| Formula | Symmetry | System | Theory | Remark | Result |
|---|---|---|---|---|---|
| Ru(0001) on B-ended VB2(0001) (aluminium diboride structure) | - | - | ML-r2SCAN+rVV10 | this method failed a lab check | work of separation (WoS) 5.0 J/m^2 |
| VRuAs | F-43m | C substituting for As (C_{As}) | ML-r2SCAN with HSE06 band edges | further charges may be stable | trap level Et − Ev (0/+1) 0.4 eV |